ML estimates for possibly hypothetical materials (not simulated directly).

Compound & Space group & System & Theory & Defect formation energy [eV] \\
\hline
monoclinic Fe$_4$GeO$_8$ & No. 12 & neutral vacant iron site, Fe-rich growth conditions & ML-DFT-r2SCAN & 6.70 \\
LiAu3Sn4 & P63mc & neutral Li vacancy, Li-rich & ML-DFT-r2SCAN & 1.18 \\
TiAl & R-3m & neutral Ti vacancy, Ti-rich & ML-DFT-r2SCAN & 2.02 \\
Nb2SbN & P63/mmc & neutral Nb vacancy, Nb-rich & ML-DFT-r2SCAN & 0.67 \\
orthorhombic Mo$_3$Ti$_2$B$_{12}$ & No. 65 & neutral vacant titanium site, Ti-rich growth conditions & ML-DFT-r2SCAN & 3.06 \\
monoclinic Zr$_3$Pt$_2$CuIn$_2$Sb & No. 8 & neutral vacant platinum site, Pt-rich growth conditions & ML-DFT-r2SCAN & 3.62 \\
cubic BaZr$_3$O$_4$F$_6$ & No. 225 & neutral vacant oxygen site, O-rich growth conditions & ML-DFT-r2SCAN & 6.40 \\
monoclinic Cs$_2$Pb$_2$Se$_3$ & No. 15 & neutral vacant selenium site, Se-rich growth conditions & ML-r2SCAN+rVV10 & 2.42 \\
trigonal Mg$_2$Ga$_2$Te$_2$Se$_3$ & No. 164 & neutral vacant selenium site, Se-rich growth conditions & ML-DFT-HSE06 & 2.31 \\
ThMo6Se2S6 & P-1 & neutral Th vacancy, Th-rich & ML-r2SCAN+rVV10 & 5.61 \\
rhombohedral KP$_3$ & No. 146 & neutral vacant phosphorus site, P-rich growth conditions & ML-DFT-r2SCAN & 0.95 \\
tetragonal MnFe$_4$B$_2$As & No. 140 & neutral vacant arsenic site, As-rich growth conditions & ML-DFT-r2SCAN & 1.61 \\
triclinic Li$_2$CdW$_2$O$_8$ & No. 2 & neutral vacant oxygen site, O-rich growth conditions & ML-DFT-r2SCAN & 4.87 \\
triclinic Hg$_{18}$GeS$_{20}$ & No. 2 & neutral vacant sulfur site, S-rich growth conditions & ML-r2SCAN+rVV10 & 0.97 \\
hexagonal Nb$_2$Ga$_2$Zn & No. 194 & neutral vacant zinc site, Zn-rich growth conditions & ML-DFT-r2SCAN & 1.51 \\
tetragonal ScCo$_4$ & No. 87 & neutral vacant cobalt site, Co-rich growth conditions & ML-DFT-r2SCAN & 1.36 \\
1T-Li$_2$MnO$_2$ & - & neutral vacant oxygen site, O-rich growth conditions & ML-r2SCAN+U & 6.35 \\
monoclinic NaFe$_4$O$_{10}$ & No. 8 & neutral vacant oxygen site, O-rich growth conditions & ML-DFT-r2SCAN & 0.04 \\
orthorhombic NdYO$_3$ & No. 62 & neutral vacant oxygen site, O-rich growth conditions & ML-DFT-r2SCAN & 6.87 \\
tetragonal FeGaBi$_2$ & No. 122 & neutral vacant gallium site, Ga-rich growth conditions & ML-DFT-r2SCAN & 0.62 \\
MgTaSe2 & Pnma & neutral Mg vacancy, Mg-rich & ML-DFT-r2SCAN & 0.99 \\
tetragonal HfIrGa$_5$ & No. 123 & neutral vacant hafnium site, Hf-rich growth conditions & ML-DFT-r2SCAN & 1.01 \\
rhombohedral Ba$_2$HgO$_2$Cl & No. 166 & neutral vacant barium site, Ba-rich growth conditions & ML-DFT-r2SCAN & 7.37 \\
monoclinic Sr$_8$Rh$_2$Au$_3$ & No. 12 & neutral vacant gold site, Au-rich growth conditions & ML-DFT-r2SCAN & 1.35 \\